Surrogate-model predictions

[surrogate HSE06 hybrid DFT] hexagonal SiC in P63mc, Sn_i migration, 4H, net charge +4: migration barrier = 3.7 eV